ML estimates for materials that may not exist:

With ML-r2SCAN+rVV10 shifted to the HSE06 gap, we obtain for Ba3Ca5Ce2U3Br30 (Cm) a Δn(589 nm) of 0.043.

With ML-r2SCAN shifted to the HSE06 gap, we obtain for Li3Nd2AcS6 (C2/m) a Δn(589 nm) of 0.099.

Calculations on orthorhombic Sr₂Ta₂CrCuO₁₀ (Pna2₁, No. 33) with ML-r2SCAN+U shifted to the HSE06 gap yield a Δn(589 nm) of 0.36.

Calculations on orthorhombic YAuOTe (Cmme, No. 67) with ML-r2SCAN shifted to the HSE06 gap yield a Δn(589 nm) of 0.47.